- CsRb2ZnCl5 (I4/mcm): ML-r2SCAN+rVV10 cohesive energy 3.27 eV/atom
- orthorhombic Mo3Fe10Ga7 (Immm, #71): ML-r²SCAN cohesive energy 4.19 eV/atom